# Output of a DFT surrogate for materials that may not exist

* Al1 Cu1 Fe1 Sc1 in F-43m: ML-r2SCAN free-carrier plasma energy without interband screening 3.72 eV
* Ag1 Mg9 Ru16 Zr6 in P21/m: ML-r2SCAN free-carrier plasma energy without interband screening 3.61 eV
* Al1 Ca3 Zn8 in R3m: ML-r2SCAN free-carrier plasma energy without interband screening 4.56 eV
* Ag3 Au2 Zr4 in P-3m1: ML-r2SCAN free-carrier plasma energy without interband screening 2.85 eV
* Ag3 In1 Mg2 Y3 in Amm2: ML-r2SCAN free-carrier plasma energy without interband screening 3.60 eV
* Ge10 Mg3 Pt14 Rh3 in I-4m2: ML-r2SCAN free-carrier plasma energy without interband screening 2.96 eV
* ScRuSn4 in I4/mcm: ML-r2SCAN free-carrier plasma energy without interband screening 2.87 eV
* C1 Ga1 Sr2 in I-42d: ML-r2SCAN free-carrier plasma energy without interband screening 2.32 eV
* Ba3 Mg2 in P4/mmm: ML-r2SCAN free-carrier plasma energy without interband screening 2.87 eV
* LaIr2Ga3 in Cmcm: ML-r2SCAN free-carrier plasma energy without interband screening 3.97 eV
* Al1 Au2 In1 Se4 in I-4: ML-r2SCAN+rVV10 free-carrier plasma energy without interband screening 1.68 eV
* Ir10 Nb5 Ti12 V3 in Pmmm: ML-r2SCAN free-carrier plasma energy without interband screening 3.07 eV
* Ag1 Ba2 Cu3 Ga3 Rh4 in Fm-3m: ML-r2SCAN free-carrier plasma energy without interband screening 3.53 eV
* CaYMg2 in P4/mmm: ML-r2SCAN free-carrier plasma energy without interband screening 3.88 eV
* Sb4 Se1 Tb5 in I4/mmm: ML-r2SCAN+rVV10 free-carrier plasma energy without interband screening 2.98 eV
* YNi5Ge2 in Immm: ML-r2SCAN free-carrier plasma energy without interband screening 3.24 eV
* Co3 Mg1 in Pm-3m: ML-r2SCAN free-carrier plasma energy without interband screening 5.93 eV
* In1 Mg3 Ru3 in Cmmm: ML-r2SCAN free-carrier plasma energy without interband screening 3.70 eV
* Ca2 Pt9 Rh16 in Immm: ML-r2SCAN free-carrier plasma energy without interband screening 4.06 eV
* Ru3As2 in Pm: ML-r2SCAN free-carrier plasma energy without interband screening 2.38 eV
* As4 Co3 Rh7 in P-4m2: ML-r2SCAN free-carrier plasma energy without interband screening 2.79 eV
* NbMn2B2 in I4/mmm: ML-r2SCAN free-carrier plasma energy without interband screening 4.06 eV
* Al1 Fe1 Ni6 in P4/mmm: ML-r2SCAN free-carrier plasma energy without interband screening 5.11 eV
* Rh2 Sr1 Zn3 in Cmcm: ML-r2SCAN free-carrier plasma energy without interband screening 3.31 eV
* Rh6CuZn in C2/m: ML-r2SCAN free-carrier plasma energy without interband screening 3.85 eV
* H5 Zr6 in C2/c: ML-r2SCAN free-carrier plasma energy without interband screening 2.58 eV
* Mg2 Rh3 Sn1 in P-3m1: ML-r2SCAN free-carrier plasma energy without interband screening 4.58 eV
* Ga8 Ge2 Rh1 in C2/m: ML-r2SCAN free-carrier plasma energy without interband screening 4.61 eV
* Pd3 Pt2 in R-3c: ML-r2SCAN+rVV10 free-carrier plasma energy without interband screening 5.71 eV
* Ag1 Ba1 N1 in P-6m2: ML-r2SCAN free-carrier plasma energy without interband screening 1.52 eV
* Co1 Ir1 La2 N1 in P4/mmm: ML-r2SCAN free-carrier plasma energy without interband screening 3.11 eV
* Au4 Hg1 La5 in P4/mmm: ML-r2SCAN free-carrier plasma energy without interband screening 4.75 eV